| compound | space group | functional | result |
|---|---|---|---|
| Ti4AlCu3Pt2Au3 | P2/m | ML-r2SCAN | interband ε2 at 0.75 eV 42.7 |
| Ba2CuIn3Ga4 | P-4m2, no. 115 | ML-r2SCAN | quasi-static Q_LSPR (−ε1/ε2) at 633 nm 0.10 |